Output of a DFT surrogate for possibly hypothetical materials.

| crystal | space group | method | mean linear thermal expansion at 300 K [ppm/K] |
|---|---|---|---|
| W3B2 | P4/mbm | ML-r²SCAN | 5.6 |
| Sb₂Zn₂O₅ | No. 84 | ML-r²SCAN | 6.7 |